formula & symmetry & system & functional & remark & result \\
\hline
β-(Al$_{x}$Ga$_{1-x}$)$_{2}$O$_{3}$ (x = 0.625)/β-(Al$_{x}$In$_{1-x}$)$_{2}$O$_{3}$ (x = 0.75) interface (substrate: β-Al$_{1.5}$In$_{0.25}$Ga$_{0.25}$O$_{3}$(010)) & - & - & an ML model of a dielectric-dependent hybrid+SOC & this method failed a lab check & CBM of the second layer relative to the first layer -0.59 eV \\
amorphous Ge$_{51}$Te$_{26}$Se$_{23}$ & - & - & ML-r²SCAN with HSE06's shift & a learned potential made the glass; this method failed a lab check & estimated optical gap E$_{opt}$ from Tauc extrapolation 0.50 eV \\
rhombohedral Zr$_{3}$Ni$_{8}$Pt & R3m, #160 & (11$\bar{2}$3) surface plane & ML-r²SCAN & - & surface energy γ 2.31 J m⁻² \\
orthorhombic CsAsF$_{4}$ & Pnma, #62 & - & ML-r²SCAN & - & hole effective mass m$_{p}$* 13.0 m₀ \\
amorphous Si$_{0.51}$Sr$_{0.19}$B$_{0.18}$Ba$_{0.12}$O$_{1.011}$N$_{0.393}$ & - & - & ML-r²SCAN with HSE06's shift & a learned potential made the glass; this method failed a lab check & estimated optical gap E$_{opt}$ from Tauc extrapolation 5.10 eV \\
Nb & - & Mn at infinite dilution & ML-r²SCAN & - & solution energy E$_{sol}$ (elemental solute reference) 0.19 eV \\
P63mc CdS(11-20) on Immm K2PtS2(011) & - & - & ML-r²SCAN+rVV10 & this method failed a lab check & separation work 0.43 J m⁻² \\
hexagonal Zr(10$\bar{1}$0) on top of rhombohedral InF$_{3}$(0001) & - & - & ML-r²SCAN+rVV10 with HSE06 band edges & this method failed a lab check & electron injection barrier 0.10 eV \\